Formula	Symmetry	Case	Method	Remark	Result
C9H16O5S	P2_1/m	-	ML-r2SCAN+rVV10	-	effective mass of holes 8 m0
monoclinic Ga2Se3(010)/cuprite Cu2O(111) junction	-	-	ML-r2SCAN+rVV10	this method failed a lab check	interface separation energy 1.0 J m⁻²
O2 Sr1	C2/c	(31-1) surface, from the bulk band edges	ML-HSE06	-	valence band maximum below the vacuum level 5.4 eV
Cu2 Mn1 O4	P-1	-	ML-r²SCAN	-	bulk modulus 145 GPa